# Neural-network predictions for materials that may not exist (not first-principles results)

formula	space group	method	remark	top optical phonon [cm⁻¹]
K2 Nb1 O6 P1	C2/m	ML-r2SCAN	without LO-TO splitting	1151
As1 Au1 Cs2 Mg1	Cmcm	ML-r2SCAN	without LO-TO splitting	293
Ba1 Nb1 O6 Ta1	P-1	ML-r²SCANh	without LO-TO splitting	847
InAl4As5	P4/mmm	ML-r2SCAN	without LO-TO splitting	366
Al3 As2 In7 Se11	Pca21	ML-r2SCAN	without LO-TO splitting	417
Ir7PtP8	P-1	ML-r2SCAN	without LO-TO splitting	500
Mo5 O16 Ta1	P2	ML-r²SCAN+U	without LO-TO splitting	962
Ca5 Pd3 Zn24	R3m	ML-r2SCAN	without LO-TO splitting	240